Estimates from a network trained on simulations for known or invented materials (not calculations).

[ML-r²SCAN+rVV10] Tl3SbTe2 (C2/m), neutral Te vacancy, Te-rich: energy of formation = 1.31 eV
[ML-r2SCAN] monoclinic SrRhCu (#12), Rh and Sr on each other's sites, charge: 0: total energy change on exchanging the positions of two nearby atoms = 3.39 eV
[ML-r²SCAN+rVV10 with HSE06 band edges] tetragonal MgF₂(100)/orthorhombic DyCl₃(010) heterointerface (remark: 4f levels left out): valence-band offset (MgF₂ minus DyCl₃) = -3.19 eV
[ML-r²SCAN+rVV10] 1L-SnO in contact with Rh(110): work per unit area to rigidly separate the interface = 2.83 J/m²
[ML-r2SCAN] tetragonal NbV₂Pt (#131): bulk modulus B0 = 203 GPa
[ML-r2SCAN] PrIn3O6 (Ia-3), (111) surface (remark: 4f levels left out): ionisation energy = 5.94 eV
[ML-HSE06] amorphous Ge24Si15Se46S15 (remark: a learned potential made the glass): estimated band gap Eg excluding band-tail states = 2.48 eV
[ML-PBEsol] Hf4Zr2Cr4W2C9 (C2/m): bulk modulus B0 = 245 GPa